ML-r2SCAN predicts that cubic CaLa$_{3}$Te$_{4}$ in #221 has a G-modulus of 26.8 GPa.